| Formula | Symmetry | Functional | Strongest infrared line wavenumber [1/cm] |
|---|---|---|---|
| As₆Co₃Cr₄O₂₄ | Pmn2₁, No. 31 | ML-r²SCAN+U and HSE06 | 686 |
| As₃Mg₂NSn₂ | C2, No. 5 | ML-r2SCAN meta-GGA | 522 |
| AuBrH₂O₂ | P2₁/m, No. 11 | ML-r²SCAN+rVV10 and r²SCAN | 3185 |
| ordered Zn₀.₅Cd₀.₅S | Pna2₁, No. 33 | ML-r²SCAN+rVV10 and r²SCAN | 261 |
| Bi₂Cd₃Ge₄O₁₄ | C2, No. 5 | ML-r²SCAN+U and HSE06 | 690 |
| Ag₃In₅Se₆ | I4̄3m, No. 217 | ML-r2SCAN meta-GGA | 159 |
| NZP-type CsHf₂O₁₂P₃ | - | ML-r2SCAN meta-GGA | 999 |